Values estimated by a neural network for real and hypothetical materials (not first-principles results).

We ran ML-r²SCAN+D3 on a-SiAsSbS (atomic ratio Si:As:Sb:S = 7:7:6:80) (remark: a learned potential made the glass) and found that its energy of formation (E_form) is -0.1 eV/atom.
When trigonal Sr3Zr3Co2SiAg (space group No. 162) is calculated with ML-r²SCAN, the shear elastic modulus is 23 GPa.
When Sn(100) on LiGaO2(100) (β-NaFeO2 structure) is calculated with ML-r²SCAN+rVV10 with HSE06 band edges, the Schottky barrier to the conduction band is 1.6 eV.
We ran ML-r²SCAN on triclinic Cs8KLi7Cl16 (space group No. 2) and found that its electronic dielectric permittivity εel (r2SCAN meta-GGA) is 2.5.
We ran ML-HSE06 + spin-orbit coupling on the AlxGa1−xAs (x = 0.1875)/In0.6875Al0.3125As0.625P0.375 interface grown on GaAs(001) (remark: this method failed a lab check) and found that its valence band offset of Al0.1875Ga0.8125As with respect to In0.6875Al0.3125As0.625P0.375 is 0.0 eV.
We ran ML-r²SCAN on monoclinic K2BaTi2O6 (space group No. 13) and found that its estimated band gap is 4.3 eV.
When amorphous Sb23B18Si37S22 is calculated with ML-r²SCAN+rVV10 (remark: a learned potential made the glass), the Young's modulus of elasticity is 56 GPa.
We ran ML-r²SCAN+rVV10 on a film of orthorhombic barium iodide (101) on cubic argon(110) (remark: this method failed a lab check) and found that its work of separation W_sep is 0.1 J m-2.
We ran ML-r²SCAN on a monoclinic Ni3RhPt2(110) slab (space group No. 12) and found that its specific surface energy is 2.2 J m-2.
We ran ML-GGA-PBEsol on rhombohedral La2RhSn3 (space group No. 166) and found that its E_form is -0.7 eV/atom.
When FeYCo amorphous alloy (atomic ratio Fe:Y:Co = 41:31:28) is calculated with ML-r²SCAN (remark: a learned potential made the glass; the modulus is about 15% above a fully relaxed glass's), the Young's modulus of elasticity is 75 GPa.
When Hf in dilute solid solution in W is calculated with ML-r²SCAN, the solution energy relative to the elemental solute is -0.2 eV.
When monoclinic Y4Hg3W3O16 (space group No. 14) is calculated with ML-r²SCAN, the ε_inf is 5.3.
We ran ML-r²SCAN on cubic Fr2NaIrCl6 (space group No. 225) and found that its hole effective mass mp* is 5 mₑ.
When a tetragonal Rh4Zn3Al(114) slab (space group No. 139) is calculated with ML-RPBE, the DFT-RPBE adsorption energy E_ads of C is 2.1 eV.
When Fm-3m Na2Te(111) on Pm-3m BaZrO3(100) is calculated with ML-r²SCAN+rVV10 with HSE06 band edges, the valence band offset of Na2Te with respect to BaZrO3 is 2.1 eV.